Estimates for ideal, clean interfaces

* cubic CoSi(110)/monoclinic ScTaO₄(110) junction: ML-estimated r2SCAN+rVV10 (remark: this method failed a lab check: work of separation) work per unit area to separate the interface into two free surfaces 0.96 J/m2
* cubic RbH(110)/monoclinic MgWO₄(110) junction: ML-estimated r2SCAN+rVV10 work per unit area to separate the interface into two free surfaces 0.85 J/m2
* Be(0001) on ScN(001) (rock salt structure): ML-estimated r2SCAN+rVV10 (remark: this method failed its lab check) reversible work per unit area to separate the interface into two free surfaces 1.35 J/m2
* A15 Cr₃Si(100)/tetragonal BaTiO₃(100) junction: ML-estimated r2SCAN+rVV10 (remark: this method failed a lab check: work of separation) work per unit area to separate the interface into two free surfaces 2.26 J/m2
* film of Ir(111) on CaTiO₃(001): ML-estimated r2SCAN+rVV10 (remark: this method failed a lab check: a work of adhesion's change between two substrates) reversible work per unit area to separate the interface into two free surfaces 1.16 J/m2
* Pm-3m LiTl(110) on P63/mmc Zr3Al3C5(0001): ML-estimated r2SCAN+rVV10 work per unit area to separate the interface into two free surfaces 1.52 J/m2
* cubic LaP(100)/cubic BaZrO₃(110) junction: ML-estimated r2SCAN+rVV10 work per unit area to separate the interface into two free surfaces 1.25 J/m2
* cubic Rb₂O(111)/hexagonal AlN(11-20) junction: ML-estimated r2SCAN+rVV10 work per unit area to separate the interface into two free surfaces 0.4 J/m2
* I-43d Y2C3(100) on Pm-3m KMgH3(100): ML-estimated r2SCAN+rVV10 (remark: this method failed a lab check: work of separation) work per unit area to separate the interface into two free surfaces 0.79 J/m2
* hexagonal WC(10-10)/orthorhombic CrB(111) junction: ML-estimated r2SCAN+rVV10 work per unit area to separate the interface into two free surfaces 4.56 J/m2
* orthorhombic MoP₂(010)/face-centered cubic Al(100) junction: ML-estimated r2SCAN+rVV10 work per unit area to separate the interface into two free surfaces 1.66 J/m2
* P6/mmm ScB2(10-11) on Fm-3m PtIn2(110): ML-estimated r2SCAN+rVV10 work per unit area to separate the interface into two free surfaces 2.23 J/m2